# A fitted model's guesses for real and hypothetical materials (not calculations)

We ran an ML model of a dielectric-dependent hybrid + SOC on a BaTiO$_{3}$/LaAlO$_{3}$ heterostructure on a (001) KNbO$_{3}$ substrate (remark: this method failed a lab check) and found that its hole barrier from BaTiO$_{3}$ into LaAlO$_{3}$ is 0.15 eV.

When a LaAl$_{0.25}$Lu$_{0.75}$O$_{3}$/SrHf$_{0.25}$Sn$_{0.75}$O$_{3}$ heterostructure on a (001) SrTiO$_{3}$ substrate is calculated with an ML model of a dielectric-dependent hybrid + SOC (remark: this method failed a lab check), the hole barrier from LaAl$_{0.25}$Lu$_{0.75}$O$_{3}$ into SrHf$_{0.25}$Sn$_{0.75}$O$_{3}$ is 1.24 eV.

When a β-(Al$_{0.25}$Ga$_{0.75}$)$_{2}$O$_{3}$/β-Al$_{0.75}$In$_{0.25}$GaO$_{3}$ heterostructure on a (010) β-In$_{0.25}$Ga$_{1.75}$O$_{3}$ substrate is calculated with an ML model of a dielectric-dependent hybrid + SOC (remark: this method failed a lab check), the hole barrier from β-Al$_{0.5}$Ga$_{1.5}$O$_{3}$ into β-Al$_{0.75}$In$_{0.25}$GaO$_{3}$ is 0.07 eV.

When a β-(Al$_{0.375}$Ga$_{0.625}$)$_{2}$O$_{3}$/β-Al$_{1.25}$In$_{0.5}$Ga$_{0.25}$O$_{3}$ heterostructure on a (−201) β-Al$_{0.25}$In$_{0.25}$Ga$_{1.5}$O$_{3}$ substrate is calculated with an ML model of a dielectric-dependent hybrid + SOC (remark: this method failed a lab check), the hole barrier from β-Al$_{0.75}$Ga$_{1.25}$O$_{3}$ into β-Al$_{1.25}$In$_{0.5}$Ga$_{0.25}$O$_{3}$ is -0.12 eV.

We ran an ML model of a dielectric-dependent hybrid + SOC on β-AlIn0.5Ga0.5O3/β-Al0.75In0.5Ga0.75O3 on β-AlGaO3(010) (remark: this method failed a lab check) and found that its hole barrier from β-AlIn$_{0.5}$Ga$_{0.5}$O$_{3}$ into β-Al$_{0.75}$In$_{0.5}$Ga$_{0.75}$O$_{3}$ is -0.09 eV.

We ran an ML model of a dielectric-dependent hybrid + SOC on BiInO3/PbTiO3 on LaAl0.5Ga0.5O3(001) (remark: this method failed a lab check) and found that its hole barrier from BiInO$_{3}$ into PbTiO$_{3}$ is -0.28 eV.

We ran an ML model of a dielectric-dependent hybrid + SOC on a SrZr$_{0.25}$Sn$_{0.75}$O$_{3}$/NaSbO$_{3}$ heterostructure on a (001) BaHf$_{0.25}$Ti$_{0.75}$O$_{3}$ substrate (remark: this method failed a lab check) and found that its hole barrier from SrZr$_{0.25}$Sn$_{0.75}$O$_{3}$ into NaSbO$_{3}$ is -0.09 eV.

When a Ba$_{0.5}$Sr$_{0.5}$HfO$_{3}$/Na$_{0.5}$Ag$_{0.5}$NbO$_{3}$ heterostructure on a (001) BaSnO$_{3}$ substrate is calculated with an ML model of a dielectric-dependent hybrid + SOC (remark: this method failed a lab check), the hole barrier from Ba$_{0.5}$Sr$_{0.5}$HfO$_{3}$ into Na$_{0.5}$Ag$_{0.5}$NbO$_{3}$ is -0.96 eV.

When a K$_{0.5}$Na$_{0.5}$TaO$_{3}$/AgNbO$_{3}$ heterostructure on a (001) LSAT substrate is calculated with an ML model of a dielectric-dependent hybrid + SOC (remark: this method failed a lab check), the hole barrier from K$_{0.5}$Na$_{0.5}$TaO$_{3}$ into AgNbO$_{3}$ is -1.25 eV.

We ran an ML model of a dielectric-dependent hybrid + SOC on a LaScO$_{3}$/CaSnO$_{3}$ heterostructure on a (001) GdScO$_{3}$ substrate (remark: this method failed a lab check) and found that its hole barrier from LaScO$_{3}$ into CaSnO$_{3}$ is 0.86 eV.

When a β-(Al$_{0.375}$Ga$_{0.625}$)$_{2}$O$_{3}$/β-(Al$_{0.625}$Ga$_{0.375}$)$_{2}$O$_{3}$ heterostructure on a (001) β-Ga$_{2}$O$_{3}$ substrate is calculated with an ML model of a dielectric-dependent hybrid + SOC (remark: this method failed a lab check), the hole barrier from β-Al$_{0.75}$Ga$_{1.25}$O$_{3}$ into β-Al$_{1.25}$Ga$_{0.75}$O$_{3}$ is 0.14 eV.

We ran an ML model of a dielectric-dependent hybrid + SOC on a Ca$_{0.5}$Pb$_{0.5}$SnO$_{3}$/SrTiO$_{3}$ heterostructure on a (001) KTaO$_{3}$ substrate (remark: this method failed a lab check) and found that its hole barrier from Ca$_{0.5}$Pb$_{0.5}$SnO$_{3}$ into SrTiO$_{3}$ is 0.44 eV.

When a β-Al$_{1.25}$In$_{0.25}$Ga$_{0.5}$O$_{3}$/β-(Al$_{0.75}$Ga$_{0.25}$)$_{2}$O$_{3}$ heterostructure on a (001) β-AlGaO$_{3}$ substrate is calculated with an ML model of a dielectric-dependent hybrid + SOC (remark: this method failed a lab check), the hole barrier from β-Al$_{1.25}$In$_{0.25}$Ga$_{0.5}$O$_{3}$ into β-Al$_{1.5}$Ga$_{0.5}$O$_{3}$ is 0.15 eV.

When a β-(Al$_{0.25}$Ga$_{0.75}$)$_{2}$O$_{3}$/β-Al$_{0.5}$In$_{0.5}$GaO$_{3}$ heterostructure on a (001) β-Al$_{1.25}$In$_{0.5}$Ga$_{0.25}$O$_{3}$ substrate is calculated with an ML model of a dielectric-dependent hybrid + SOC (remark: this method failed a lab check), the hole barrier from β-Al$_{0.5}$Ga$_{1.5}$O$_{3}$ into β-Al$_{0.5}$In$_{0.5}$GaO$_{3}$ is -0.16 eV.

We ran an ML model of a dielectric-dependent hybrid + SOC on a β-AlIn$_{0.25}$Ga$_{0.75}$O$_{3}$/β-Al$_{0.5}$In$_{0.25}$Ga$_{1.25}$O$_{3}$ heterostructure on a (−201) β-Al$_{1.5}$Ga$_{0.5}$O$_{3}$ substrate (remark: this method failed a lab check) and found that its hole barrier from β-AlIn$_{0.25}$Ga$_{0.75}$O$_{3}$ into β-Al$_{0.5}$In$_{0.25}$Ga$_{1.25}$O$_{3}$ is -0.21 eV.

We ran an ML model of a dielectric-dependent hybrid + SOC on a β-Al$_{0.5}$In$_{0.5}$GaO$_{3}$/β-AlIn$_{0.25}$Ga$_{0.75}$O$_{3}$ heterostructure on a (001) β-Ga$_{2}$O$_{3}$ substrate (remark: this method failed a lab check) and found that its hole barrier from β-Al$_{0.5}$In$_{0.5}$GaO$_{3}$ into β-AlIn$_{0.25}$Ga$_{0.75}$O$_{3}$ is 0.37 eV.

When LaAl0.5Y0.5O3/Ba0.5Pb0.5ZrO3 on NdScO3(001) is calculated with an ML model of a dielectric-dependent hybrid + SOC (remark: this method failed a lab check), the hole barrier from LaAl$_{0.5}$Y$_{0.5}$O$_{3}$ into Ba$_{0.5}$Pb$_{0.5}$ZrO$_{3}$ is -0.61 eV.

We ran an ML model of a dielectric-dependent hybrid + SOC on a Ba$_{0.5}$Pb$_{0.5}$Sn$_{0.5}$Ti$_{0.5}$O$_{3}$/BaSn$_{0.5}$Ti$_{0.5}$O$_{3}$ heterostructure on a (001) LaSc$_{0.5}$Lu$_{0.5}$O$_{3}$ substrate (remark: this method failed a lab check) and found that its hole barrier from Ba$_{0.5}$Pb$_{0.5}$Sn$_{0.5}$Ti$_{0.5}$O$_{3}$ into BaSn$_{0.5}$Ti$_{0.5}$O$_{3}$ is 0.40 eV.

When a PbZrO$_{3}$/LaAl$_{0.5}$Y$_{0.5}$O$_{3}$ heterostructure on a (001) LaInO$_{3}$ substrate is calculated with an ML model of a dielectric-dependent hybrid + SOC (remark: this method failed a lab check), the hole barrier from PbZrO$_{3}$ into LaAl$_{0.5}$Y$_{0.5}$O$_{3}$ is 0.76 eV.

We ran an ML model of a dielectric-dependent hybrid + SOC on a β-Al$_{0.75}$In$_{0.5}$Ga$_{0.75}$O$_{3}$/β-Ga$_{2}$O$_{3}$ heterostructure on a (−201) β-Al$_{0.25}$In$_{0.25}$Ga$_{1.5}$O$_{3}$ substrate (remark: this method failed a lab check) and found that its hole barrier from β-Al$_{0.75}$In$_{0.5}$Ga$_{0.75}$O$_{3}$ into β-Ga$_{2}$O$_{3}$ is 0.23 eV.

We ran an ML model of a dielectric-dependent hybrid + SOC on a LaInO$_{3}$/Ca$_{0.5}$Pb$_{0.5}$Zr$_{0.5}$Sn$_{0.5}$O$_{3}$ heterostructure on a (001) Ba$_{0.5}$Pb$_{0.5}$Hf$_{0.25}$Sn$_{0.75}$O$_{3}$ substrate (remark: this method failed a lab check) and found that its hole barrier from LaInO$_{3}$ into Ca$_{0.5}$Pb$_{0.5}$Zr$_{0.5}$Sn$_{0.5}$O$_{3}$ is -0.64 eV.

When a CaTiO$_{3}$/KNbO$_{3}$ heterostructure on a (001) LaGaO$_{3}$ substrate is calculated with an ML model of a dielectric-dependent hybrid + SOC (remark: this method failed a lab check), the hole barrier from CaTiO$_{3}$ into KNbO$_{3}$ is 0.05 eV.

We ran an ML model of a dielectric-dependent hybrid + SOC on a PbZr$_{0.5}$Hf$_{0.5}$O$_{3}$/PbHfO$_{3}$ heterostructure on a (001) PbHfO$_{3}$ substrate (remark: this method failed a lab check) and found that its hole barrier from PbZr$_{0.5}$Hf$_{0.5}$O$_{3}$ into PbHfO$_{3}$ is 0.00 eV.

When a NaTa$_{0.25}$Sb$_{0.75}$O$_{3}$/SrGeO$_{3}$ heterostructure on a (001) K$_{0.5}$Ag$_{0.5}$Ta$_{0.25}$Nb$_{0.75}$O$_{3}$ substrate is calculated with an ML model of a dielectric-dependent hybrid + SOC (remark: this method failed a lab check), the hole barrier from NaTa$_{0.25}$Sb$_{0.75}$O$_{3}$ into SrGeO$_{3}$ is -0.73 eV.